ML-r2SCAN with hybrid band edges gives a-Sm₀.₇Ba₀.₃O₁.₃₅ in contact with InAs (remark: a learned potential made the glass; this method failed a lab check; 4f levels left out) a conduction-band edge of Sm₀.₇Ba₀.₃O₁.₃₅ above that of InAs of 2.80 eV.
ML-r2SCAN with hybrid band edges predicts that a-ZnO in contact with 4H-SiC (remark: a learned potential made the glass; this method failed a lab check) has a conduction-band edge of ZnO above that of 4H-SiC of -1.85 eV.
ML-r2SCAN with hybrid band edges gives a-Sc₀.₇Hf₀.₃O₀.₃₇N₀.₈₆ in contact with 4H-SiC (remark: a learned potential made the glass; this method failed a lab check) a conduction-band edge of Sc₀.₇Hf₀.₃O₀.₃₇N₀.₈₆ above that of 4H-SiC of -0.37 eV.
ML-r2SCAN with hybrid band edges predicts that a-Dy₂Sn₂O₇ in contact with 1L MoSe₂ (remark: a learned potential made the glass; this method failed a lab check; 4f levels left out) has a conduction-band edge of Dy₂Sn₂O₇ above that of MoSe₂ of 0.46 eV.
ML-r2SCAN with hybrid band edges gives a-Zr₀.₉Er₀.₁O₁.₉₅ in contact with Ge (remark: a learned potential made the glass; this method failed a lab check; 4f levels left out) a conduction-band edge of Zr₀.₉Er₀.₁O₁.₉₅ above that of Ge of 2.18 eV.
ML-r2SCAN with hybrid band edges gives a-Hf₀.₉Zn₀.₁O₁.₆₃N₀.₁₈ in contact with 4H-SiC (remark: a learned potential made the glass; this method failed a lab check) a conduction-band edge of Hf₀.₉Zn₀.₁O₁.₆₃N₀.₁₈ above that of 4H-SiC of 0.59 eV.
ML-r2SCAN with hybrid band edges gives a-Y₀.₅Zr₀.₅O₁.₅N₀.₁₇ in contact with 1L WS₂ (remark: a learned potential made the glass; this method failed a lab check) a conduction-band edge of Y₀.₅Zr₀.₅O₁.₅N₀.₁₇ above that of WS₂ of 2.49 eV.
ML-r2SCAN with hybrid band edges predicts that amorphous Hf0.6Zr0.4O2 on GaN (remark: a learned potential made the glass; this method failed a lab check) has a conduction-band edge of Hf₀.₆Zr₀.₄O₂ above that of GaN of 1.61 eV.
ML-r2SCAN with hybrid band edges, after melting in r2SCAN gives amorphous Sc2O3 on Si (remark: this method failed a lab check) a conduction-band edge of Sc₂O₃ above that of Si of 1.51 eV.
ML-r2SCAN with hybrid band edges gives a-Ti₀.₉Al₀.₁O₁.₉₅ in contact with InAs (remark: a learned potential made the glass; this method failed a lab check) a conduction-band edge of Ti₀.₉Al₀.₁O₁.₉₅ above that of InAs of 2.01 eV.
ML-r2SCAN with hybrid band edges predicts that amorphous Ca0.7Al0.3O1.15 on GaN (remark: a learned potential made the glass; this method failed a lab check) has a conduction-band edge of Ca₀.₇Al₀.₃O₁.₁₅ above that of GaN of 1.54 eV.
ML-r2SCAN with hybrid band edges predicts that a-Al₀.₆Zr₀.₄O₁.₇ in contact with InGaAs₂ (remark: a learned potential made the glass; this method failed a lab check) has a conduction-band edge of Al₀.₆Zr₀.₄O₁.₇ above that of InGaAs₂ of 2.87 eV.
ML-r2SCAN with hybrid band edges predicts that a-Sc₀.₇Hf₀.₃O₁.₂N₀.₃ in contact with AlGaAs₂ (remark: a learned potential made the glass; this method failed a lab check) has a conduction-band edge of Sc₀.₇Hf₀.₃O₁.₂N₀.₃ above that of AlGaAs₂ of 1.00 eV.
ML-r2SCAN with hybrid band edges predicts that a-Zr₀.₆Ge₀.₄O₂ in contact with 1L MoS₂ (remark: a learned potential made the glass; this method failed a lab check) has a conduction-band edge of Zr₀.₆Ge₀.₄O₂ above that of MoS₂ of 1.63 eV.
ML-r2SCAN with hybrid band edges predicts that a-Be₀.₇Mg₀.₃O in contact with GaN (remark: a learned potential made the glass; this method failed a lab check) has a conduction-band edge of Be₀.₇Mg₀.₃O₁ above that of GaN of 2.37 eV.
ML-r2SCAN with hybrid band edges predicts that amorphous Al0.6Si0.4O1.7 on InAlAs2 (remark: a learned potential made the glass; this method failed a lab check) has a conduction-band edge of Al₀.₆Si₀.₄O₁.₇ above that of InAlAs₂ of 2.59 eV.
ML-r2SCAN with hybrid band edges gives a-HoNbO₄ in contact with 4H-SiC (remark: a learned potential made the glass; this method failed a lab check; 4f levels left out) a conduction-band edge of HoNbO₄ above that of 4H-SiC of -0.23 eV.
ML-r2SCAN with hybrid band edges gives a-AlYO₃ in contact with GaSb (remark: a learned potential made the glass; this method failed a lab check) a conduction-band edge of AlYO₃ above that of GaSb of 2.33 eV.
ML-r2SCAN with hybrid band edges predicts that amorphous Lu0.7Si0.3O1.41N0.16 on 4H-SiC (remark: a learned potential made the glass; this method failed a lab check) has a conduction-band edge of Lu₀.₇Si₀.₃O₁.₄₁N₀.₁₆ above that of 4H-SiC of 0.94 eV.
ML-r2SCAN with hybrid band edges predicts that amorphous AlPO4 on Ga2AsP (remark: a learned potential made the glass; this method failed a lab check) has a conduction-band edge of AlPO₄ above that of Ga₂AsP of 3.42 eV.
ML-r2SCAN with hybrid band edges predicts that a-Ta₀.₉Al₀.₁O₂.₄ in contact with GaAs (remark: a learned potential made the glass; this method failed a lab check) has a conduction-band edge of Ta₀.₉Al₀.₁O₂.₄ above that of GaAs of 1.18 eV.
ML-r2SCAN with hybrid band edges gives a-Lu₀.₈Ti₀.₂O₁.₆ in contact with 4H-SiC (remark: a learned potential made the glass; this method failed a lab check) a conduction-band edge of Lu₀.₈Ti₀.₂O₁.₆ above that of 4H-SiC of 0.17 eV.
ML-r2SCAN with hybrid band edges gives a-La₀.₆Al₀.₄O₁.₅ in contact with GaAs (remark: a learned potential made the glass; this method failed a lab check) a conduction-band edge of La₀.₆Al₀.₄O₁.₅ above that of GaAs of 2.17 eV.
ML-r2SCAN with hybrid band edges gives a-Si₀.₉Mg₀.₁O₁.₉ in contact with InP (remark: a learned potential made the glass; this method failed a lab check) a conduction-band edge of Si₀.₉Mg₀.₁O₁.₉ above that of InP of 4.27 eV.
ML-r2SCAN with hybrid band edges gives a-Sc₀.₆Sr₀.₄O₀.₇₉N₀.₃₄ in contact with 1L MoS₂ (remark: a learned potential made the glass; this method failed a lab check) a conduction-band edge of Sc₀.₆Sr₀.₄O₀.₇₉N₀.₃₄ above that of MoS₂ of 2.57 eV.
ML-r2SCAN with hybrid band edges gives a-In₂Ti₂O₇ in contact with 1L WSe₂ (remark: a learned potential made the glass; this method failed a lab check) a conduction-band edge of In₂Ti₂O₇ above that of WSe₂ of -0.20 eV.
ML-r2SCAN with hybrid band edges predicts that a-P₀.₅Ga₀.₅O₁.₂₉N₀.₁₄ in contact with 1L WSe₂ (remark: a learned potential made the glass; this method failed a lab check) has a conduction-band edge of P₀.₅Ga₀.₅O₁.₂₉N₀.₁₄ above that of WSe₂ of 0.85 eV.
ML-r2SCAN with hybrid band edges predicts that a-Si₀.₆Hf₀.₄O₂ in contact with SiGe₃ (remark: a learned potential made the glass; this method failed a lab check) has a conduction-band edge of Si₀.₆Hf₀.₄O₂ above that of SiGe₃ of 3.24 eV.
ML-r2SCAN with hybrid band edges predicts that amorphous Ti0.9B0.1O1.19N0.51 on 4H-SiC (remark: a learned potential made the glass; this method failed a lab check) has a conduction-band edge of Ti₀.₉B₀.₁O₁.₁₉N₀.₅₁ above that of 4H-SiC of -0.77 eV.
ML-r2SCAN with hybrid band edges predicts that a-Zr₀.₆Y₀.₄O₁.₈ in contact with AlGaAs₂ (remark: a learned potential made the glass; this method failed a lab check) has a conduction-band edge of Zr₀.₆Y₀.₄O₁.₈ above that of AlGaAs₂ of 1.02 eV.
ML-r2SCAN with hybrid band edges predicts that a-B₀.₇Hf₀.₃ON₀.₄₃ in contact with Si (remark: a learned potential made the glass; this method failed a lab check) has a conduction-band edge of B₀.₇Hf₀.₃O₁N₀.₄₃ above that of Si of 2.09 eV.
ML-r2SCAN with hybrid band edges gives amorphous Si0.8Ho0.2O1.9 on GaN (remark: a learned potential made the glass; this method failed a lab check; 4f levels left out) a conduction-band edge of Si₀.₈Ho₀.₂O₁.₉ above that of GaN of 3.54 eV.